Rough figures, taken from calculations and perturbed at random

Calculations on a complex of a missing oxygen atom and a carbon dopant on an oxygen site in α-Al2O3 (space group R-3c, no. 167) with approximate DFT-HSE06 (remark: C_O–v_O(+5) can rearrange into a lower defect; C_O–v_O(+5) may not be converged; C_O–v_O(+4) may not be converged) yield a (+5/+4) charge transition level below the CBM of 7.04 eV.
Calculations on a complex of a magnesium dopant on a hafnium site and a carbon dopant on an oxygen site in monoclinic HfO2 with approximate DFT-HSE06 yield a (+1/0) charge transition level below the CBM of 2.19 eV.
Calculations on a complex of a scandium dopant on a hafnium site and a nitrogen dopant on an oxygen site in HfZrO4 (hafnium zirconium oxide) (space group Pc, no. 7) (atomically ordered alloy) with approximate DFT-HSE06 yield a (0/-2) charge transition level below the CBM of 3.5 eV.